Machine-learning estimates, not calculations

At the ML-estimated r2SCAN+rVV10 level, a MnIr(110)/BaSnO3(100) stack (remark: this method failed a lab check: work of separation) shows a separation work of 2.38 J/m².